Surrogate-model predictions

formula  symmetry  system  method  result
ZrO2  P42/nmc  migration of interstitial Co, tetragonal, charge +1  surrogate r2SCAN  migration barrier 1.99 eV
ZnO  P63mc  F on interstitial sites in the +1 charge state, wurtzite  ML-r2SCAN  kinetic barrier to long-range diffusion 1.37 eV
HfO2  -  Y interstitial in the +1 charge state, monoclinic  ML-estimated r2SCAN  migration barrier 2.35 eV
SiC  P63mc  vacancy-mediated Lu_C (V_C partner), q = -1, 4H  ML-estimated r2SCAN  migration energy 4.52 eV
LiTaO3  R3c  N interstitial [-1], rhombohedral  ML-r2SCAN  migration enthalpy 0.92 eV
CaF2  -  Br atom at an interstitial site with charge +1, fluorite-type  surrogate r2SCAN  migration barrier 1.3 eV
ZrSiO4  -  Te on interstitial sites carrying total charge +4, zircon-type  ML-estimated HSE06  activation energy for migration 2.17 eV
GeO2  -  Pt on interstitial sites, q = +2, rutile  ML-r2SCAN  migration barrier 1.21 eV
C  Fd-3m  migration of interstitial beryllium, diamond-cubic, charge +2  ML-r2SCAN  migration barrier 1.21 eV
Y3Al5O12  -  +2 state of Ta on interstitial sites, garnet  estimated r2SCAN  activation energy for migration 1.26 eV
Al2O3  C2/m  Fe hopping via vacancies, θ-phase, on Al's site, paired with a vacancy of Al, charge -4  ML-r2SCAN  migration barrier 2.38 eV
zinc-blende ZnS  -  Ru on interstitial sites with charge +3  surrogate r2SCAN  diffusion barrier 1.21 eV
MgO  Fm-3m  P(i) in the +5 charge state, rock-salt  estimated HSE06  migration barrier 3.27 eV
SnO2  P42/mnm  S_O–V_O pair in charge state 0, rutile  ML-predicted r2SCAN  migration energy 3.1 eV
W  Im-3m  vacancy-mediated B diffusion, bcc, on W's site, paired with a vacancy of W  ML-predicted r2SCAN  kinetic barrier to long-range diffusion 1.83 eV
Sc2O3  -  Ag atom at an interstitial site in charge state +2, bixbyite  ML-predicted HSE06  kinetic barrier to long-range diffusion 1.67 eV
GaN  -  diffusing Ti interstitials in charge state +1, wurtzite  estimated r2SCAN  energy barrier for diffusion (excluding formation) 1.77 eV
CdTe  F-43m  migration of interstitial Si, zinc-blende, charge +4  ML-r2SCAN  energy barrier for diffusion (excluding formation) 1.3 eV
Hf0.5Zr0.5O2 in hafnia's polar orthorhombic form, with Hf and Zr in alternate (001) planes  -  Fe in interstitial configuration [+2]  estimated HSE06  migration enthalpy 2.5 eV
β-Ga2O3  -  I atom at an interstitial site with charge -1  ML-HSE06  energy barrier for diffusion (excluding formation) 0.78 eV
wurtzite BeO  -  interstitial Ru atom in charge state +2  estimated r2SCAN  migration barrier 2.09 eV
zinc-blende GaAs  -  interstitial Hf in the +4 charge state  surrogate HSE06  rate-limiting migration barrier 2.23 eV
YF3  -  interstitial Pd atom in charge state 0, orthorhombic  ML-estimated r2SCAN  activation energy for migration 0.66 eV
InP  F-43m  interstitial Pd diffusion, zinc-blende, charge +2  ML-r2SCAN  activation energy for migration 0.86 eV